Machine-learning estimates, not calculations

zinc-blende SiGe, nearest-neighbour configuration of S on the Ge sublattice and the As-on-Si substitution, an ordered alloy
functional: surrogate HSE06
remark: shallow levels aren't counted
location of ε(+1/0) above the valence band edge: 0.99 eV

bixbyite In2O3, C in place of one O atom paired with Cl in place of one O atom
functional: ML-predicted HSE06
remark: shallow levels aren't counted
transition level above valence band (+1/0): 2.56 eV